## (SiO2)0.649(P2O5)0.236(Al2O3)0.115 glass
ML-r2SCAN+rVV10 results
remark: a learned potential made the glass
average cation coordination: 4.05

## (Al2O3)0.544(P2O5)0.211(SnO2)0.246 glass
ML-r2SCAN+rVV10 results
remark: a learned potential made the glass
average cation coordination: 4.62

## amorphous Mo75Al25 oxide
ML-r2SCAN+rVV10 results
remark: a learned potential made the glass
average cation coordination: 4.90

## P0.78Mg0.22O1.499N0.448 glass
ML-r2SCAN+rVV10 results
remark: a learned potential made the glass
average cation coordination: 4.17

## (CaO)0.473(La2O3)0.223(Al2O3)0.128(HfO2)0.176 glass
ML-r2SCAN+rVV10 results
remark: a learned potential made the glass
average cation coordination: 5.73

## amorphous Si67Co21Mg12 oxynitride with 36% N
ML-r2SCAN+rVV10 results
remark: a learned potential made the glass
average cation coordination: 4.20

## (Nb2O5)0.408(SiO2)0.592 glass
ML-r2SCAN+rVV10 results
remark: a learned potential made the glass
average cation coordination: 4.77

## amorphous Zr50Y28Bi22 oxide
ML-r2SCAN+rVV10 results
remark: a learned potential made the glass
average cation coordination: 6.15

## amorphous Si45Ba28B27 oxynitride with 31% N
ML-r2SCAN+rVV10 results
remark: a learned potential made the glass
average cation coordination: 4.72

## amorphous Cu59Ge21Hf20 oxide
ML-r2SCAN+rVV10 results
remark: a learned potential made the glass
average cation coordination: 4.90

## (La2O3)0.59(Al2O3)0.41 glass
ML-r2SCAN+rVV10 results
remark: a learned potential made the glass
average cation coordination: 5.71

## melt-quenched amorphous Si₀.₆₂B₀.₂₆W₀.₁₂O₁.₉₉
ML-r2SCAN+rVV10 results
remark: a learned potential made the glass
average cation coordination: 3.90

## La0.46Hf0.38Si0.16O1.493N0.185 glass
ML-r2SCAN+rVV10 results
remark: a learned potential made the glass
average cation coordination: 6.11

## Zr0.84Al0.09Si0.07O1.784N0.114 glass
ML-r2SCAN+rVV10 results
remark: a learned potential made the glass
average cation coordination: 6.14

## (MgO)0.8(SiO2)0.2 glass
ML-r2SCAN+rVV10 results
remark: a learned potential made the glass
average cation coordination: 4.64

## (In2O3)0.687(WO3)0.261(Ga2O3)0.052 glass
ML-r2SCAN+rVV10 results
remark: a learned potential made the glass
average cation coordination: 5.58

## (GeO2)0.83(PbO)0.17 glass
ML-r2SCAN+rVV10 results
remark: a learned potential made the glass
average cation coordination: 4.38

## (HfO2)0.586(ZrO2)0.309(Sc2O3)0.055(Al2O3)0.05 glass
ML-r2SCAN+rVV10 results
remark: a learned potential made the glass
average cation coordination: 6.26

## Al0.52Si0.4B0.08O0.978N0.482 glass
ML-r2SCAN+rVV10 results
remark: a learned potential made the glass
average cation coordination: 4.10

## (ZrO2)0.72(BaO)0.28 glass
ML-r2SCAN+rVV10 results
remark: a learned potential made the glass
average cation coordination: 6.51

## amorphous Zr90Te10 oxide
ML-r2SCAN+rVV10 results
remark: a learned potential made the glass
average cation coordination: 6.32

## (HfO2)0.57(TeO2)0.28(SiO2)0.15 glass
ML-r2SCAN+rVV10 results
remark: a learned potential made the glass
average cation coordination: 5.29

## Si0.64B0.36O0.693N0.751 glass
ML-r2SCAN+rVV10 results
remark: a learned potential made the glass
average cation coordination: 3.59

## (SiO2)0.524(ZrO2)0.251(SrO)0.178(Al2O3)0.047 glass
ML-r2SCAN+rVV10 results
remark: a learned potential made the glass
average cation coordination: 5.02

## (ZrO2)0.512(Nb2O5)0.25(SiO2)0.237 glass
ML-r2SCAN+rVV10 results
remark: a learned potential made the glass
average cation coordination: 5.60

## (HfO2)0.55(WO3)0.45 glass
ML-r2SCAN+rVV10 results
remark: a learned potential made the glass
average cation coordination: 5.69

## (SnO2)0.674(WO3)0.274(In2O3)0.053 glass
ML-r2SCAN+rVV10 results
remark: a learned potential made the glass
average cation coordination: 5.67

## (TeO2)0.883(Nb2O5)0.117 glass
ML-r2SCAN+rVV10 results
remark: a learned potential made the glass
average cation coordination: 4.42

## (In2O3)0.72(Ga2O3)0.15(HfO2)0.131 glass
ML-r2SCAN+rVV10 results
remark: a learned potential made the glass
average cation coordination: 5.53

## (HfO2)0.64(SiO2)0.3(MgO)0.06 glass
ML-r2SCAN+rVV10 results
remark: a learned potential made the glass
average cation coordination: 5.50

## (HfO2)0.788(Lu2O3)0.176(ZrO2)0.035 glass
ML-r2SCAN+rVV10 results
remark: a learned potential made the glass
average cation coordination: 6.32

## (ZnO)0.491(Ta2O5)0.198(SrO)0.311 glass
ML-r2SCAN+rVV10 results
remark: a learned potential made the glass
average cation coordination: 5.42